Estimates, from a fitted model

Table. ML-estimated atomic volume Ω [Å³].
V2H10C2K2O7: 10.31
SiH4C2N8O2: 11.09
InIrY: 21.1
GaTe2Sb2Br4: 33.0
Rb3TeIO4: 25.1
CoRb2Br6: 30.9
Ru2K6O7: 18.08
AlH4Se2C6Cl4O: 17.72